Properties predicted by machine learning for known or invented materials (not calculations).

Crystal & Space group & Functional & Remark & Predicted bandgap energy [eV] \\
\hline
orthorhombic GaInSe$_3$ & No. 36 & ML-r2SCAN+rVV10 & - & 1.37 \\
cubic Np$_4$B & No. 198 & ML-r²SCAN & - & 0.00 \\
Ba3ThF10 & Cmcm & ML-r²SCAN & - & 7.39 \\
monoclinic Mg$_3$Rh$_2$Ga$_4$ & No. 12 & ML-r²SCAN & - & 0.00 \\
monoclinic sodium yttrium chloride & No. 14 & ML-r2SCAN+rVV10 & - & 5.71 \\
trigonal TaSeCl & No. 164 & ML-r2SCAN+rVV10 & - & 0.15 \\
NdC2BrO6 & C2/c & ML-r²SCAN & 4f levels left out & 3.74 \\
LiMg2NiO4 & P-1 & ML-r2SCAN+U & - & 0.67 \\
orthorhombic LiMnCl$_3$ & No. 43 & ML-r2SCAN+U+rVV10 & - & 4.48 \\
monoclinic Mn$_2$ZrO$_6$ & No. 5 & ML-r2SCAN+U & - & 1.89 \\
Mn3FeGe & Pmm2 & ML-r²SCAN & - & 0.00 \\
LaIr3V4 & P4/mmm & ML-r²SCAN & - & 0.00 \\